Approximate values from a learned model for real and hypothetical materials

Formula	Space group	System	Functional	Remark	Result
monoclinic GaTe (gallium telluride)	C2/m	Cu on the Te site, in the growth that favours it most	ML-r²SCAN+rVV10 with HSE06 band edges	further charges may be stable	formation energy with Fermi level in mid gap 1.68 eV
orthorhombic ZrCaS$_{3}$ (zirconium calcium sulfide)	Pnma	Zr antisite on the Ca site, in the growth that favours it most	ML-r²SCAN+rVV10 with HSE06 band edges	further charges may be stable	formation energy with Fermi level in mid gap -0.91 eV
trigonal Y$_{4}$Cu$_{3}$Ag$_{9}$O$_{12}$ (yttrium copper silver oxide)	P-3m1	vacancy on the O sublattice, in the growth that favours it most	ML-r²SCAN with HSE06 band edges	further charges may be stable	formation energy with Fermi level in mid gap 2.70 eV
cubic ordered Ga$_{0.875}$Al$_{0.125}$Sb	F-43m	Zn on the Ga site, in the growth that favours it most	ML-r²SCAN+rVV10 with HSE06 band edges	further charges may be stable	formation energy with Fermi level in mid gap -0.14 eV
orthorhombic YMgAlSe$_{4}$ (yttrium magnesium aluminum selenide)	Imma	Be on the Al site, in the growth that favours it most	ML-r²SCAN+rVV10 with HSE06 band edges	further charges may be stable	formation energy with Fermi level in mid gap 1.08 eV
GaAl4Sb5	Cmc21	interstitial H	an ML model of the study of a defect (r²SCAN+rVV10, against HSE06's band edges)	further charges may be stable	defect's formation energy in mid-gap, under the growth that favours it 1.53 eV
orthorhombic LiNb$_{3}$O$_{8}$ (lithium niobium oxide)	Cmcm	Mg on the Li site, in the growth that favours it most	ML-r²SCAN with HSE06 band edges	further charges may be stable	formation energy with Fermi level in mid gap -1.20 eV
monoclinic BiAsTe$_{3}$	P2$_{1}$/m	O on the As site	an ML model of the study of a defect (r²SCAN+rVV10, against HSE06's band edges)	further charges may be stable	defect's formation energy in mid-gap, under the growth that favours it 1.22 eV
tetragonal Li$_{4}$UO$_{5}$ (lithium uranium oxide)	I4/m	Fe on the Li site, in the growth that favours it most	ML-r²SCAN with HSE06 band edges	further charges may be stable	formation energy with Fermi level in mid gap 0.31 eV
ScBO3	R3c	interstitial As	an ML model of the study of a defect (r²SCAN, against HSE06's band edges)	further charges may be stable	defect's formation energy in mid-gap, under the growth that favours it 5.30 eV
cubic Mg$_{2}$Si (magnesium silicide)	Fm-3m	Ni interstitial defect	an ML model of the study of a defect (r²SCAN, against HSE06's band edges)	further charges may be stable	defect's formation energy in mid-gap, under the growth that favours it 1.53 eV
orthorhombic Ca$_{2}$SiS$_{4}$	Pnma	Cl on the S site, in the growth that favours it most	ML-r²SCAN with HSE06 band edges	further charges may be stable	formation energy with Fermi level in mid gap 1.08 eV
monoclinic Bi$_{2}$O$_{6}$S	C2/c	Ni interstitial defect	an ML model of the study of a defect (r²SCAN, against HSE06's band edges)	further charges may be stable	defect's formation energy in mid-gap, under the growth that favours it 2.25 eV
rhombohedral Bi$_{2}$GeS$_{4}$	R-3m	Li interstitial defect	an ML model of the study of a defect (r²SCAN+rVV10, against HSE06's band edges)	further charges may be stable	defect's formation energy in mid-gap, under the growth that favours it 0.06 eV
triclinic AgZn$_{3}$InS$_{5}$ (silver zinc indium sulfide)	P1	Sr on the Ag site, in the growth that favours it most	ML-r²SCAN with HSE06 band edges	further charges may be stable	formation energy with Fermi level in mid gap 1.28 eV
tetragonal ordered Sn$_{0.25}$Ge$_{0.5}$Si$_{0.25}$	I-42d	O interstitial defect	an ML model of the study of a defect (r²SCAN, against HSE06's band edges)	further charges may be stable	defect's formation energy in mid-gap, under the growth that favours it 2.20 eV
LaBiOS2	P4/nmm	interstitial H	an ML model of the study of a defect (r²SCAN+rVV10, against HSE06's band edges)	further charges may be stable	defect's formation energy in mid-gap, under the growth that favours it 0.23 eV
orthorhombic ZnAgPS$_{4}$	Pna2$_{1}$	H interstitial defect, in the growth that favours it most	ML-r²SCAN with HSE06 band edges	further charges may be stable	formation energy with Fermi level in mid gap 1.75 eV
Zn2PuO4	Imma	interstitial Zn	an ML model of the study of a defect (r²SCAN, against HSE06's band edges)	further charges may be stable	defect's formation energy in mid-gap, under the growth that favours it 0.81 eV
Y2Si2O7	P21/m	Cl on O's site, in the growth that favours it most	ML-r²SCAN with HSE06 band edges	further charges may be stable	formation energy with Fermi level in mid gap 1.44 eV
monoclinic Ca$_{3}$Si$_{2}$As$_{4}$	P2$_{1}$/c	vacancy on the Ca sublattice, in the growth that favours it most	ML-r²SCAN with HSE06 band edges	further charges may be stable	formation energy with Fermi level in mid gap 1.66 eV
rhombohedral NaAlO$_{2}$ (sodium aluminum oxide)	R-3m	N on the O site	an ML model of the study of a defect (r²SCAN, against HSE06's band edges)	further charges may be stable	defect's formation energy in mid-gap, under the growth that favours it 1.73 eV
orthorhombic Te$_{2}$SiC$_{3}$	Cmc2$_{1}$	native C interstitial, in the growth that favours it most	ML-r²SCAN with HSE06 band edges	further charges may be stable	formation energy with Fermi level in mid gap 3.44 eV
monoclinic Sr$_{2}$LaNbS$_{6}$ (strontium lanthanum niobium sulfide)	P2$_{1}$/c	Sr antisite on the La site, in the growth that favours it most	ML-r²SCAN with HSE06 band edges	further charges may be stable	formation energy with Fermi level in mid gap 0.53 eV